Values estimated by a neural network for possibly hypothetical materials

[ML-r2SCAN+rVV10] Bi4Sb2S3 (R-3m, rhombohedral): estimated bandgap energy = 0.00 eV
[ML-r2SCAN+U] MgCu4Sc2(PO4)6 (C2): estimated bandgap energy = 0.59 eV
[ML-r2SCAN] YSc3Cu4 (P4/mmm, tetragonal): estimated bandgap energy = 0.00 eV
[ML-r2SCAN+rVV10 with HSE06 band edges] film of Pmn21 WTe2 (001) on Pnma YCuS2 (001) (remark: this method failed a lab check): electron Schottky barrier = 1.28 eV
[ML-HSE06+SOC] In0.625Al0.1875Ga0.1875P/AlxGa1−xAs (x = 0.25) heterojunction, strained to AlP0.875Sb0.125 (001) (remark: this method failed a lab check): conduction band lineup (Al0.25Ga0.75As measured from In0.625Al0.1875Ga0.1875P) = 0.09 eV
[ML-r2SCAN] Ca3Cu2Ga7 (R-3m): unscreened plasma frequency = 5.54 eV
[ML-r2SCAN] crystalline Nb3HfN4 on amorphous HfO2 (remark: a learned potential made the glass): work of separation with slabs frozen at the interface geometry = 2.02 J m-2
[ML-r2SCAN] AuCu on Si(110), with segregated H: interface energy per unit area = 0.70 J m-2
[ML-HSE06] LaHf3Ti7SbO24(100) surface (P1, triclinic), from the bulk band edges: IP = 8.25 eV
[ML-r2SCAN+rVV10] Cs9Ca2In7Te17 (Cm, monoclinic): shear modulus μ = 7.6 GPa
[ML-r2SCAN] MgInAlS4 (R3): shear modulus μ = 17.2 GPa
[ML-r2SCAN] Cs3RbCd2Pb2 (Pm, monoclinic), neutral V_{Pb}, Pb-rich regime: E_f = 1.39 eV
[ML-HSE06 on a learned potential's paths] Zr3GeO8 (I-42m), Zr migration by the vacancy mechanism, charge: 4, path: the easiest: barrier height for migration = 2.78 eV
[ML-r2SCAN] ScNiPtSn (F-43m), (110) surface: surface energy γ = 1.19 J m-2
[ML-r2SCAN+rVV10 with HSE06 band edges] film of P63/mmc Ta2AlC (0001) on I-42m Cu2HgGeS4 (001) (remark: this method failed a lab check): electron Schottky barrier = 0.54 eV
[ML-r2SCAN] VCrAg4 (Pmmm, orthorhombic): unscreened plasma frequency = 3.61 eV